Estimates for ideal, clean interfaces

We ran estimated r2SCAN+rVV10 on a triiron silicide (100)/lead(100) junction and found that its interface separation energy is 1.92 J m⁻².

We ran estimated r2SCAN+rVV10 on a magnesium(10-10)/Hf₃AlN(001) junction and found that its interface separation energy is 2.24 J m⁻².

When scandium(0001)/Al-terminated vanadium aluminum carbide (0001) is calculated with estimated r2SCAN+rVV10 (remark: this method has passed no lab check, and failed one on pairs that react), the work of interfacial separation per unit area is 3.2 J m⁻².

We ran estimated r2SCAN+rVV10 on a SrNbO₃(100)/gallium arsenide (110) junction (remark: this method failed a lab check: work of separation) and found that its interface separation energy is 1.35 J m⁻².

When a rubidium germanium iodide (100)/barium telluride (100) junction is calculated with estimated r2SCAN+rVV10, the interface separation energy is 0.33 J m⁻².

When a hafnium triselenide (001)/BaPdS₂(110) junction is calculated with estimated r2SCAN+rVV10, the interface separation energy is 0.4 J m⁻².

We ran estimated r2SCAN+rVV10 on a tin(101)/hafnium monosilicide (001) junction and found that its interface separation energy is 1.9 J m⁻².

We ran estimated r2SCAN+rVV10 on a Zr₅Ge₃(10-10)/tungsten disulfide (0001) junction (remark: this method failed a lab check: work of separation) and found that its interface separation energy is 1.74 J m⁻².

When a molybdenum(100)/boron phosphide (100) junction is calculated with estimated r2SCAN+rVV10 (remark: this method failed a lab check: work of separation), the interface separation energy is 5 J m⁻².

When a potassium iodide (100)/rubidium hydride (100) junction is calculated with estimated r2SCAN+rVV10, the interface separation energy is 0.18 J m⁻².

We ran estimated r2SCAN+rVV10 on Fm-3m SrF2(110) on P21/c LaTaO4(100) and found that its interface separation energy is 1.65 J m⁻².

When a Nb₂B₃(010)/barium sulfide (100) junction is calculated with estimated r2SCAN+rVV10 (remark: this method failed a lab check: work of separation), the interface separation energy is 1.14 J m⁻².

When rhodium(111)/vanadium monoboride (111) is calculated with estimated r2SCAN+rVV10 (remark: this method has passed no lab check, and failed one on pairs that react), the work of interfacial separation per unit area is 5.15 J m⁻².

We ran estimated r2SCAN+rVV10 on a nickel monosilicide (011)/magnesium bromide (0001) junction (remark: this method failed a lab check: work of separation) and found that its interface separation energy is 0.25 J m⁻².

When Fm-3m K2Te(111) on Cmc21 Si2N2O(010) is calculated with estimated r2SCAN+rVV10, the interface separation energy is 1.02 J m⁻².

When R-3m MgAl2Se4(0001) on C2/c LaNbO4(22-1) is calculated with estimated r2SCAN+rVV10, the interface separation energy is 0.58 J m⁻².